Predictions of a model fitted to DFT:

Formula; Space group; System; Method; Remark; Result
Ta2Nb2C3; C2/m, No. 12; -; ML-r2SCAN meta-GGA; -; free-carrier plasma frequency 4.49 eV
CaSnWO6; P-31c, No. 163; at a temperature of 300 K; ML-r2SCAN meta-GGA; -; lattice thermal conductivity κ_pure of isotopically pure material 5.1 W/(m K)
ordered CsK2Sb0.75P0.25; P31c, No. 159; at a temperature of 300 K; ML-r²SCAN+rVV10; -; lattice thermal conductivity κ_pure of isotopically pure material 0.38 W/(m K)
NaAg7Al8O16; P1, No. 1; (1-20) face; ML-r2SCAN meta-GGA; -; E_surf 1.20 J/m²
BaCu3MnN3; P-6m2, No. 187; -; ML-r2SCAN meta-GGA; -; modulus of elasticity in shear 37.7 GPa
Sc4ZrAu5; Pmmm; -; ML-r2SCAN meta-GGA; -; free-carrier plasma frequency 4.64 eV
Si (111) (Fd-3m) on top of ZnO (0001)A (P6_3mc), lattice match 2; -; -; ML-r²SCAN+rVV10; this method failed a lab check; interfacial work of separation 2.82 J/m²
Ti3VSe4; I4mm; (112) surface; ML-r2SCAN meta-GGA; -; VBM depth below vacuum 4.34 eV
SrMg3Ge7N12; I41/a; -; ML-r2SCAN meta-GGA; -; hole effective mass 4.0 mₑ
Au3Al; Pm-3m, No. 221; -; ML-r²SCAN-L; -; predicted electronic band gap 0.00 eV
IrAs3 (110) (Im-3) on top of CuNbO3 (110) (C2/m); -; -; ML-r²SCAN+rVV10; this method failed a lab check; interfacial work of separation 1.14 J/m²
Pm-3m KHgF3(110) on R-3c Al2O3(11-23), fit 2; -; -; ML-r²SCAN+rVV10 with HSE06 band edges; -; barrier height for holes going from KHgF3 to Al2O3 0.40 eV